According to ML-r²SCAN+U, monoclinic CuO10P2Ti2 (P2_1/c) (at 300 K) has a C_V per unit volume of 2.35 MJ/(m³ K). At the ML-r²SCAN level, orthorhombic Ce2CuInO5 (Pnma) (at 300 K) shows a C_V per unit volume of 2.45 MJ/(m³ K). According to ML-r²SCAN+rVV10, monoclinic ordered Cs0.5Rb0.5YZnSe3 (P2_1/c) (at 300 K) has a C_V per unit volume of 1.38 MJ/(m³ K). According to ML-r²SCAN, rhombohedral ordered Sr2.625Ca0.375BAs3 (R3) (at 300 K) has a C_V per unit volume of 1.38 MJ/(m³ K).